{"formula": "LaBi2O4Cl", "sg": "P4/mmm", "xc": "ML-DFT-HSE06", "predicted electronic band gap [eV]": 2.22}
{"formula": "YIn3O6", "sg": "P2/c", "xc": "ML-DFT-r2SCAN", "remark": "without LO-TO splitting", "top zone-centre optical mode [1/cm]": 627}
{"formula": "Y4NiPt3", "sg": "Pmm2, No. 25", "xc": "ML-DFT-r2SCAN", "heat of formation [eV per atom]": -1.10}
{"formula": "La2(SeO3)3", "sg": "Pnma, No. 62", "case": "P substituting for O", "xc": "ML-r²SCAN with HSE06 band edges", "remark": "further charges may be stable", "(+/0) level relative to the valence band maximum [eV]": 2.37}
{"formula": "Zr3TiCr2Cu6", "sg": "Fm-3m", "xc": "ML-DFT-r2SCAN", "heat of formation [eV per atom]": -0.04}
{"formula": "YSc2HfS6", "sg": "R3, No. 146", "xc": "ML-DFT-r2SCAN", "ωp [eV]": 1.81}
{"formula": "(10-10) Ba2Ca2Cu3Au9 surface", "sg": "P63/mmc, No. 194", "xc": "ML-DFT-PBEsol", "work function φ [eV]": 3.47}
{"formula": "interface of InAs0.125P0.4375Sb0.4375 with Al0.75Ga0.25As0.625Sb0.375 (substrate: GaSb(001))", "xc": "ML-HSE06 + spin-orbit coupling", "remark": "this method failed a lab check", "conduction band step from InAs0.125P0.4375Sb0.4375 to Al0.75Ga0.25As0.625Sb0.375 [eV]": 0.61}
{"formula": "a-Pb0.72In0.16W0.12O1.32", "xc": "ML-DFT-r2SCAN", "remark": "a learned potential made the glass", "zero-frequency dielectric constant": 20.0}
{"formula": "bilayer Ti5P2Te4", "xc": "ML-r²SCAN+rVV10", "remark": "this method failed a lab check", "work of separation [J/m^2]": 0.379}
{"formula": "C3H4KN7O", "sg": "P21, No. 4", "xc": "ML-r²SCAN and r²SCAN+rVV10", "static k value": 4.44}
{"formula": "P63mc AlN(10-10) with a Fm-3m Ag(111) overlayer", "xc": "ML-r²SCAN+rVV10 with HSE06 band edges", "remark": "this method failed a lab check", "Schottky barrier to the conduction band [eV]": 3.12}
{"formula": "amorphous Y0.8Nb0.2O1.7 on 4H-SiC", "xc": "ML-r²SCAN with hybrid band edges", "remark": "a learned potential made the glass; this method failed a lab check", "electron tunneling barrier [eV]": -0.17}
{"formula": "DyAg2Si", "sg": "Pnma, No. 62", "xc": "ML-DFT-r2SCAN", "ωp [eV]": 2.89}
{"formula": "AuInSe", "sg": "P21/c, No. 14", "xc": "ML-r²SCAN and r²SCAN+rVV10", "static k value": 20.9}
{"formula": "(1 2 0) NaSiO2H surface", "sg": "Pbcm, No. 57", "xc": "ML-DFT-r2SCAN", "surface energy γ [J/m^2]": 0.42}
{"formula": "film of ReSi on AlN(0001)", "xc": "ML-r²SCAN with HSE06 band edges", "remark": "this method failed a lab check", "Schottky barrier to the conduction band [eV]": 2.29}
{"formula": "crystalline TiZrN2 on top of a-HfSiO4", "xc": "ML-DFT-r2SCAN", "remark": "a learned potential made the glass; this method failed a lab check", "WF_eff [eV]": 3.78}
{"formula": "interface of Mg0.8125Hg0.1875S with Ge0.78125Si0.21875 (substrate: GaAs(001))", "xc": "ML-HSE06 + spin-orbit coupling", "remark": "this method failed a lab check", "valence band step from Si0.21875Ge0.78125 to Hg0.1875Mg0.8125S [eV]": -2.17}
{"formula": "Ag2NiVS4", "sg": "Pm-3, No. 200", "xc": "ML-r²SCANh", "heat of formation [eV per atom]": -0.56}
{"formula": "Zn4P5", "sg": "I-42d, No. 122", "xc": "ML-DFT-r2SCAN", "heat of formation [eV per atom]": -0.16}
{"formula": "Fd-3m C(100) with a P42/mnm IrO2(110) overlayer, lattice match 3", "xc": "ML-r²SCAN+rVV10 with HSE06 band edges", "remark": "this method failed a lab check", "Schottky barrier to the conduction band [eV]": 4.29}
{"formula": "CaWO3", "sg": "P21, No. 4", "xc": "ML-DFT-HSE06", "optical permittivity ε_opt": 6.71}
{"formula": "Zr2Ni2InSb", "sg": "I-42d, No. 122", "xc": "ML-DFT-r2SCAN", "static k value": 25.8}